At the ML-r2SCAN meta-GGA level, Co2Si on InP(110) shows an interfacial energy per unit area (γ$_{int}$) of 1.37 J/m².